A fitted model's guesses (not first-principles results):

Q: What does ML-HSE06 give for cubic Rb6NpBr8 (Fm-3m)?
A: The estimated band gap E_g is 2.54 eV.

Q: What does ML-GGA-PBEsol give for the (0001) surface plane of hexagonal Li5Ir4H (P63/mmc)?
A: The work function φ is 2.79 eV.

Q: What does ML-r²SCAN give for tetragonal Be4HfN4 (I41/amd)?
A: The shear elastic modulus is 121 GPa.

Task: estimate the ML-r²SCAN result for the Ga_Ti + Ti_Ga antisite pair in cubic Ti3GaC (Pm-3m) (charge: 0).
Answer: defect formation energy E_form of a closely spaced antisite pair 3.48 eV

Task: estimate the ML-r2SCAN+rVV10 result for amorphous Ti74Y26 oxide (remark: a learned potential made the glass).
Answer: dens. 4.33 g/cc

Task: estimate the ML-r2SCAN+rVV10 result for cubic K6MgBr8 (Fm-3m).
Answer: electron effective mass m* 0.41 m_0

Task: estimate the ML-r2SCAN with HSE06's shift result for silicon aluminum phosphorus oxide glass (Si0.86Al0.07P0.07O2) (remark: a learned potential made the glass; this method failed a lab check).
Answer: estimated optical gap E_opt from Tauc extrapolation 7.68 eV

Q: What does ML-r2SCAN, quasi-harmonic to first order give for cubic Sc2NiS4 (Fd-3m)?
A: The r2SCAN-calculated average linear thermal expansivity at T = 300 K is 9.3 ppm/K.

Q: What does ML-r2SCAN+rVV10 with HSE06 band edges give for ML SnSe contacted by Co(0001) (remark: this method failed a lab check)?
A: The n-type Schottky barrier is 0.72 eV.

Task: estimate the ML-r²SCAN result for the (110) surface plane of orthorhombic RbNaGeO3 (Pna21) (from the bulk band edges).
Answer: valence band maximum below the vacuum level 4.41 eV

Task: estimate the ML-r2SCAN+rVV10 result for monoclinic Cs2SnSe3 (C2/m).
Answer: estimated band gap E_g 2.13 eV

Task: estimate the ML-r²SCAN result for hexagonal BaGdNi4Si4 (P6/mmm).
Answer: E_f -0.63 eV per atom